Cd2(MoO4)(OH)2 (space group C2/c)
functional: ML-r2SCAN shifted to the HSE06 gap
photovoltaic efficiency limit of a 0.5 μm film from direct optical transitions: 0 %

Ba2Co6Si3 (space group P-62m)
functional: ML-r2SCAN
electrical resistivity times electron MFP: 29 ×10⁻¹⁶ Ω m²

Nb6Cu3Ni2Mo (space group P1)
functional: ML-r2SCAN
E_coh per atom: 5.5 eV per atom

Cu2ZnGeTe2S2 (space group C2), T = 300 K
functional: ML-r2SCAN
median group velocity of heat-carrying phonons: 2.3 km/s